Approximate values from a learned model for known or invented materials

Q: What does ML-HSE give for a Ca-for-Rb substitution (Ca<sub>Rb</sub>) in orthorhombic RbKS (Pnma, orthorhombic) (remark: further charges may be stable)?
A: The transition level above valence band (+1/0) is 3.38 eV.

Q: What does ML-HSE give for P on the Ca site (P<sub>Ca</sub>) in orthorhombic Ca<sub>11</sub>AlP<sub>9</sub> (Iba2, orthorhombic) (remark: further charges may be stable)?
A: The transition level above valence band (+1/0) is 0.84 eV.

Q: What does ML-HSE give for a F-for-Se substitution (F<sub>Se</sub>) in hexagonal InSe (P-6m2, hexagonal) (remark: further charges may be stable)?
A: The transition level above valence band (+1/0) is 0.91 eV.

Q: What does ML-HSE give for F on O's site in CuInO2 (P63/mmc) (remark: further charges may be stable)?
A: The transition level above valence band (+1/0) is 1.58 eV.

Task: estimate the ML-DD-RSH-CAM result for Te on the Si site (Te<sub>Si</sub>) in monoclinic AgZnSiTe<sub>3</sub> (P2<sub>1</sub>/c, monoclinic) (remark: further charges may be stable).
Answer: transition level above valence band (+1/0) 0.59 eV

Task: estimate the ML-HSE result for O vacancy in Ba2MgWO6 (Fm-3m) (remark: further charges may be stable).
Answer: transition level above valence band (+1/0) 3.93 eV

Q: What does ML-DD-RSH-CAM give for Ge on the Mg site (Ge<sub>Mg</sub>) in tetragonal MgGeAs<sub>2</sub> (I-42d, tetragonal) (remark: further charges may be stable)?
A: The transition level above valence band (+1/0) is 1.16 eV.

Task: estimate the ML-r2SCAN with HSE06 band edges result for a N-for-O substitution (N<sub>O</sub>) in monoclinic Ca<sub>4</sub>Ta<sub>2</sub>O<sub>9</sub> (P2<sub>1</sub>/c, monoclinic) (remark: further charges may be stable).
Answer: transition level above valence band (+1/0) 2.05 eV

Task: estimate the ML-HSE result for La on the Cu site (La<sub>Cu</sub>) in orthorhombic LaCu<sub>2</sub>Se<sub>2</sub> (Pnma, orthorhombic) (remark: further charges may be stable).
Answer: transition level above valence band (+1/0) 1.33 eV

Task: estimate the ML-r2SCAN+rVV10 with HSE06 band edges result for N on As's site in Ge4As2Te7 (R-3m) (remark: further charges may be stable).
Answer: transition level above valence band (+1/0) 0.01 eV

Q: What does ML-HSE give for As on the O site (As<sub>O</sub>) in monoclinic AsOP (P2<sub>1</sub>/m, monoclinic) (remark: further charges may be stable)?
A: The transition level above valence band (+1/0) is 0.34 eV.

Q: What does ML-DD-RSH-CAM give for Ag vacancy in AgIn3Sb2Se2 (P-4m2) (remark: further charges may be stable)?
A: The transition level above valence band (+1/0) is 0.01 eV.

Q: What does ML-r2SCAN+rVV10 with HSE06 band edges give for a vanadium-for-Mg substitution in orthorhombic Ba<sub>2</sub>MgAs<sub>2</sub> (Cmc2<sub>1</sub>, orthorhombic) (remark: further charges may be stable)?
A: The transition level above valence band (+1/0) is 0.79 eV.

Task: estimate the ML-HSE result for S on the Ge site (S<sub>Ge</sub>) in monoclinic GeS<sub>2</sub> (P2<sub>1</sub>/c, monoclinic) (remark: further charges may be stable).
Answer: transition level above valence band (+1/0) 1.20 eV

Q: What does ML-HSE give for the K self-interstitial (K<sub>i</sub>) in rhombohedral KYS<sub>2</sub> (R-3m, rhombohedral) (remark: further charges may be stable)?
A: The transition level above valence band (+1/0) is 3.26 eV.

Q: What does ML-r2SCAN with HSE06 band edges give for a F vacancy defect (Vac<sub>F</sub>) in cubic TbTeF (P2<sub>1</sub>3, cubic) (remark: further charges may be stable; 4f levels left out)?
A: The transition level above valence band (+1/0) is 2.21 eV.

Q: What does ML-HSE give for a Ge vacancy defect (Vac<sub>Ge</sub>) in monoclinic Ca<sub>3</sub>Ge<sub>8</sub>P<sub>14</sub> (P2<sub>1</sub>/c, monoclinic) (remark: further charges may be stable)?
A: The transition level above valence band (+1/0) is 0.12 eV.

Q: What does ML-r2SCAN with HSE06 band edges give for a Rb vacancy defect (Vac<sub>Rb</sub>) in trigonal RbClO<sub>4</sub> (P-3m1, trigonal) (remark: further charges may be stable)?
A: The transition level above valence band (+1/0) is 0.80 eV.

Q: What does ML-r2SCAN with HSE06 band edges give for an O-for-P substitution (O<sub>P</sub>) in orthorhombic ZnSnP<sub>14</sub> (Pnma, orthorhombic) (remark: further charges may be stable)?
A: The transition level above valence band (+1/0) is 1.22 eV.

Task: estimate the ML-DD-RSH-CAM result for a Cl-for-H substitution (Cl<sub>H</sub>) in rhombohedral PaHSe<sub>2</sub> (R3m, rhombohedral) (remark: further charges may be stable).
Answer: transition level above valence band (+1/0) 1.54 eV

Task: estimate the ML-DD-RSH-CAM result for a P-for-C substitution (P<sub>C</sub>) in cubic SiC (F-43m, cubic) (remark: further charges may be stable).
Answer: transition level above valence band (+1/0) 2.43 eV

Task: estimate the ML-r2SCAN with HSE06 band edges result for a Br-for-S substitution (Br<sub>S</sub>) in triclinic AgZn<sub>3</sub>InS<sub>5</sub> (P1, triclinic) (remark: further charges may be stable).
Answer: transition level above valence band (+1/0) 2.34 eV

Q: What does ML-HSE give for Se on As's site in GeSi2As3 (C2/m) (remark: further charges may be stable)?
A: The transition level above valence band (+1/0) is 1.18 eV.

Task: estimate the ML-HSE result for a Si-for-Ga substitution (Si<sub>Ga</sub>) in tetragonal MgGa<sub>2</sub>GeN<sub>4</sub> (I-42m, tetragonal) (remark: further charges may be stable).
Answer: transition level above valence band (+1/0) 3.46 eV